Machine-learning estimates, not calculations

Formula & Space group & Case & Functional & Remark & Result \\
\hline
4H-SiC & - & S on the C sublattice and the In-on-C substitution side by side & surrogate HSE06 & shallow levels aren't counted & energy of the +2/+1 transition below the conduction band bottom 2.29 eV \\
C & Fd-3m & Be_C substitutional defect immediately neighbouring the Cu_i defect & surrogate HSE06 & shallow levels aren't counted & transition level above valence band (+1/0) 0.56 eV \\
quartz-type GeO2 & - & Al substituting for Ge next to a F_i interstitial & ML-HSE06 & shallow levels aren't counted & transition level for 0/-1 relative to the VBM 2.12 eV \\
MgO & - & Cr interstitial defect adjacent to a vanadium interstitial defect & ML-estimated HSE06 & shallow levels aren't counted & (+2/+3) level relative to the valence band maximum 3.43 eV \\
alpha-Al2O3 & R-3c & 1NN complex of Zn at a site normally held by Al with a single P atom replacing Al & estimated HSE06 & - & binding energy (positive if they attract) (Fermi level at mid-gap) 1.14 eV \\
monoclinic HfO2 & P21/c & single Cu interstitial and Ta occupying one Hf site side by side & ML-predicted HSE06 & - & energy released by the reaction Ta_Hf(+1) + Cu_i(+1) → Ta_Hf–Cu_i(+2) -0.05 eV \\
c-Si & - & complex of B at a Si site and F on the Si site & surrogate HSE06 & shallow levels aren't counted & +2/+1 charge-state transition energy above the VBM 0.48 eV \\
zinc-blende InP & - & Ba_In-Zn_In pair & estimated HSE06 & shallow levels aren't counted & -1/-2 thermodynamic level below the CBM 0.62 eV \\
wurtzite GaN & - & O on N's site next to Zr on Ga's site & estimated HSE06 & shallow levels aren't counted & ε(+2/0) − E_V 3.03 eV \\
B4 ZnO & - & extra K atom between lattice sites paired with one H atom in an interstitial position at nearest-neighbour distance & ML-predicted HSE06 & - & binding energy (positive if they attract) (H_i(+1) + K_i(+1) → H_i–K_i(+2)) -0.33 eV \\